Approximate values: calculated results with some random noise added.

Approximate r2SCAN meta-GGA puts the segregation energy normalized by the number of defects for a Ru (10-12) grain boundary with C at interstitial site 3 and substitutional B at the loose site in a 2-fold supercell at -0.8 eV.
System: O on F's site next to O on F's site in CaF2 (Fm-3m); functional: approximate HSE06 hybrid DFT; binding energy of the complex (O_{F}× + O_{F}× → (O_{F}–O_{F})×, positive if bound): about 1.7 eV.
For a system consisting of a CuAu(101)/VC(110) stack, the approximate r2SCAN+rVV10 W_sep is about 3.57 J/m^2.
When an oxygen self-interstitial in ferroelectric orthorhombic hafnium oxide is treated with approximate HSE06 hybrid DFT, the metastable ε(0/-) − Ev is 2.8 eV.
For the interface segregation energy with respect to a bulk-like site in Al0.25Ga0.75N of Sc in place of Al or Ga at the interface of Al0.25Ga0.75N on GaN(0001) (0.95×10¹⁴ per cm²), approximate r2SCAN meta-GGA yields about 0.0 eV.
Within the approximate PBE0 approximation, the binding energy of the complex (Hf_{In}• + V_{In}× → (Hf_{In}–V_{In})•, positive if bound) for a hafnium atom occupying an indium lattice site neighboring an indium monovacancy in InGaZnO4 (IGZO) (P2/m, alloy with ordered site occupancy) (remark: the host may rearrange around Hf_In–v_In(+1); Hf_In–v_In can rearrange into a lower defect; the host may rearrange around v_In(0)) takes the value about 0.63 eV.
The change in the band offsets of In0.5Al0.5As relative to InP that approximate HSE06 hybrid DFT assigns to Sb in place of As or P at the interface of In0.5Al0.5As on InP(001) (1.43×10¹⁴ per cm²) is -0.02 eV.
The approximate r2SCAN meta-GGA functional places the band offset shift (Si − Si0.75Ge0.25) for Sn substituting for Ge or Si at the Si/Si0.75Ge0.25(001) interface (impurity sheet density 0.41×10¹⁴ cm⁻²) (remark: the alloy is an ordered stand-in) at about 0.0 eV.
For a silicon atom occupying a boron lattice site neighboring a silicon atom occupying a boron lattice site in cubic boron arsenide, we find the approximate HSE06 hybrid DFT binding energy of the complex (neutral pair from neutral constituents, positive if bound) to be -0.14 eV.
The interface segregation energy with respect to a bulk-like site in Al0.5Ga0.5As that approximate HSE06 hybrid DFT assigns to O in place of As at the interface of Al0.5Ga0.5As on GaAs(001) (1.56×10¹⁴ per cm²) is about -0.02 eV.
The approximate HSE06 hybrid DFT Ec − ε(0/-) for Ge on Si's site next to a vacancy of C in 4H-SiC (P63mc) is about 0.54 eV.
Modelling the boron impurity occupying germanium site 3 in plane 3, surrounded by 2 Ge and 2 Si, at an amorphous Ti0.50(Si,Ge)0.50 contact on Si0.5Ge0.5 (sample 1) with approximate HSE06 (VASP, unrelaxed), one finds that the n-SBH change is about 0.67 eV.
